Surrogate-model predictions for possibly hypothetical materials

Within ML-r²SCAN, Ba2SrB6O12 (R-3c) is found to have an estimated gap slope with log volume of -4.1 eV.
Ba4BiAsO (I4mm) was studied in ML-r²SCAN+rVV10, where its estimated gap slope with log volume equals 1.7 eV.